Estimates, from a fitted model

# ML-estimated bandgap [eV]; ML-estimated static dielectric constant ε(0); ML-estimated volume per atom [Å³/atom]; ML-estimated Debye temperature [K]; ML-estimated temperature of fusion [kelvin]
MgNa4S6Sn2: 2.41, 11.9, 22.7, 265, 990
AsSe2TaTe: 0.55, 32.8, 24.1, 199, 1200
Sr10.67Ca0.33Ti10O31: 3.24, 331, 11.95, 513, 2200
CdAg2SnS4: 1.82, 9.0, 24.2, 204, 1200
La4Fe(PS5)2: 1.54, 15.9, 22.6, 274, 1500
CsSe2Sm: 2.89, 11.4, 33.3, 199, 1700
Bi1.9Y0.1W2O9: 3.18, 39.3, 13.55, 302, 1300
CoCuN4Sr4: 0.90, 14.5, 18.56, 319, 1400